Estimated by a model fitted to DFT

Task: estimate the estimated HSE06 result for the (H_i + Li_i) complex in m-hafnium oxide.
Answer: binding energy (positive if they attract) (H_i(+1) + Li_i(+1) → H_i–Li_i(+2)) -0.09 eV

Q: What does ML-estimated HSE06 give for Be on Zr's site next to Si on O's site in monoclinic ZrO2 [P21/c]?
A: The binding energy (positive if they attract) (Be_Zr(-2) + Si_O(+2) → Be_Zr–Si_O(0)) is 3.42 eV.

Task: estimate the surrogate HSE06 result for the (Hf_In + Sc_In) complex in InGaZnO4 (IGZO) [#10] (atomically ordered alloy).
Answer: binding energy (positive if they attract) (Fermi level at mid-gap) 0.14 eV

Q: What does ML-estimated HSE06 give for interstitial H next to interstitial Na in α-Al2O3 [R-3c]?
A: The binding energy (positive if they attract) (H_i(+1) + Na_i(+1) → H_i–Na_i(+2)) is -0.12 eV.

Task: estimate the surrogate HSE06 result for the (La_Si + Sn_Si) complex in β-silicon nitride [#176].
Answer: binding energy (positive if they attract) (Fermi level at mid-gap) -0.04 eV

Task: estimate the ML-estimated HSE06 result for the (Cr_Si + N_Si) complex in 3C-silicon carbide.
Answer: binding energy (positive if they attract) (Cr_Si(0) + N_Si(0) → Cr_Si–N_Si(0)) 0.46 eV

Q: What does ML-HSE06 give for the (In_La + Si_Al) complex in rhombohedral lanthanum aluminate?
A: The binding energy (positive if they attract) (Fermi level at the conduction band's bottom) is 0.1 eV.

Task: estimate the ML-HSE06 result for Mg on Zn's site next to Ti on Zn's site in wurtzite ZnO [P63mc].
Answer: binding energy (positive if they attract) (Mg_Zn(0) + Ti_Zn(+2) → Mg_Zn–Ti_Zn(+2)) 0.03 eV